Surrogate-model predictions

At the estimated r2SCAN+rVV10 level, Fm-3m Mg2Sn(111) on P-3m1 Nd2O2Se(0001) shows a work of separation (WoS) of 0.9 J m-2.
According to estimated r2SCAN+rVV10, Zr5Ge3 (10-10) grown on LaPt2 (100) has a work of separation (WoS) of 3.2 J m-2.
At the estimated r2SCAN+rVV10 level, P6/mmm LaGa2(0001) on Pnma TiSi(001) shows a work of separation (WoS) of 2.3 J m-2.
At the estimated r2SCAN+rVV10 level, Im-3m Fe(100) on Pa-3 ZnSe2(100) (remark: this method failed a lab check: work of separation) shows a work of separation (WoS) of 2.3 J m-2.
According to estimated r2SCAN+rVV10, bismuth (01-12) grown on dicalcium silicide (100) (remark: this method failed a lab check: work of separation) has a work of separation (WoS) of 1.1 J m-2.
At the estimated r2SCAN+rVV10 level, Fm-3m TaC(100) on P-4m2 CdZnTe2(100) [zincblende (110)] (remark: this method failed a lab check: work of separation) shows a work of separation (WoS) of 0.6 J m-2.
According to estimated r2SCAN+rVV10, P63/mmc Ti2AlC(0001) on Pm-3m CoGa(110) has a work of separation (WoS) of 4.5 J m-2.
At the estimated r2SCAN+rVV10 level, zirconium nitride (100) grown on Ti2GaN (10-11) shows a work of separation (WoS) of 1.8 J m-2.
According to estimated r2SCAN+rVV10, P63/mmc Be(0001) on R-3m Bi(0001) has a work of separation (WoS) of 0.7 J m-2.
According to estimated r2SCAN+rVV10, Pt(111) on LaPO4(001) (monazite structure) (remark: this method failed a lab check: a work of adhesion's change between two substrates) has an interfacial cleavage energy of 0.9 J m-2.
According to estimated r2SCAN+rVV10, sodium selenide (111) grown on RbHoSe2 (10-11) has a work of separation (WoS) of 0.3 J m-2.
According to estimated r2SCAN+rVV10, copper (100) grown on hafnium monosilicide (110) has a work of separation (WoS) of 3.1 J m-2.
According to estimated r2SCAN+rVV10, copper (111) on top of N-terminated ε-TaN-type tantalum nitride (11−21) (remark: this method has passed no lab check, and failed one on pairs that react) has an interfacial cleavage energy of 2.4 J m-2.
At the estimated r2SCAN+rVV10 level, LiPd (10-11) grown on hexagonal cobalt (10-10) shows a work of separation (WoS) of 2.8 J m-2.
At the estimated r2SCAN+rVV10 level, Sr(001) on TiSi2(001) (C49 structure) (remark: this method has passed no lab check, and failed one on pairs that react) shows an interfacial cleavage energy of 1.4 J m-2.
At the estimated r2SCAN+rVV10 level, I-42d CuAlS2(101) on P42/mnm SnO2(110) shows a work of separation (WoS) of 0.8 J m-2.
At the estimated r2SCAN+rVV10 level, cadmium (10-11) grown on thorium (100) shows a work of separation (WoS) of 2.1 J m-2.
At the estimated r2SCAN+rVV10 level, PdCoO2 (01-12) grown on magnesium heptaboride (010) (remark: this method failed a lab check: work of separation) shows a work of separation (WoS) of 2.5 J m-2.
According to estimated r2SCAN+rVV10, tin (100) grown on rhodium silicide (100) has a work of separation (WoS) of 1.5 J m-2.
According to estimated r2SCAN+rVV10, Pnma Ir3Si4(100) on Fm-3m LuS(100) has a work of separation (WoS) of 2.3 J m-2.
According to estimated r2SCAN+rVV10, yttrium antimonide (100) grown on niobium monoboride (111) has a work of separation (WoS) of 2.3 J m-2.
According to estimated r2SCAN+rVV10, hexagonal gallium nitride (10-10) grown on tin telluride (100) has a work of separation (WoS) of 0.9 J m-2.
According to estimated r2SCAN+rVV10, aluminum (100) grown on antimony trisulfide (101) (remark: this method failed a lab check: work of separation) has a work of separation (WoS) of 0.9 J m-2.
At the estimated r2SCAN+rVV10 level, Ta5N6 (0001) grown on zirconium disilicide (010) shows a work of separation (WoS) of 3.2 J m-2.